tetragonal CuGaTe₄Zn₂ in I4̄2m was studied in ML-r²SCAN shifted to the HSE06 gap, where its refractive index at 589 nm (along c) equals 3.43.
Within ML-r²SCAN shifted to the HSE06 gap, monoclinic O₃₁SeSn₈Zn₁₆ in Cm is found to have a refractive index at 589 nm (along c) of 2.07.
rhombohedral K₃O₃SeTi in R3c was studied in ML-r²SCAN shifted to the HSE06 gap, where its refractive index at 589 nm (along c) equals 1.84.
rhombohedral NbO₆Sr₂W in R3 was studied in ML-r²SCAN+U shifted to the HSE06 gap, where its refractive index at 589 nm (along c) equals 2.93.
Within ML-r²SCAN shifted to the HSE06 gap, orthorhombic BeHf₂N₄Sr in Cmcm is found to have a refractive index at 589 nm (along c) of 2.77.
Within ML-r²SCAN shifted to the HSE06 gap, orthorhombic I₂Li₅N in Immm is found to have a refractive index at 589 nm (along c) of 2.03.
Within ML-r²SCAN+U shifted to the HSE06 gap, V6Cr6Ni3O22 in P21 is found to have a refractive index at 589 nm (along c) of 2.65.
Within ML-r²SCAN+U shifted to the HSE06 gap, orthorhombic AlCoCuO₄ in Imma is found to have a refractive index at 589 nm (along c) of 2.82.
monoclinic BiFe₂GdO₈ in C2 was studied in ML-r²SCAN+U shifted to the HSE06 gap, where its refractive index at 589 nm (along c) equals 2.92.
Within ML-r²SCAN shifted to the HSE06 gap, orthorhombic Ca₂CrN₄Sr in Pmmn is found to have a refractive index at 589 nm (along c) of 2.63.
Cs5AuP2 in P63/mmc was studied in ML-r²SCAN+rVV10 shifted to the HSE06 gap, where its refractive index at 589 nm (along c) equals 3.54.
Within ML-r²SCAN+rVV10 shifted to the HSE06 gap, Sr4Bi6O19 in Cccm is found to have a refractive index at 589 nm (along c) of 2.28.